Machine-learning estimates, not calculations

orthorhombic Sr3Sn2O7(100) covered by cubic FeCo(110) | ML-r2SCAN+rVV10 (remark: this method failed a lab check: work of separation) | work of interfacial separation: 0.7 J/m²